CaGe$_{3}$Se$_{6}$ in R3 by ML-r2SCAN => B$_{0}$ 27.9 GPa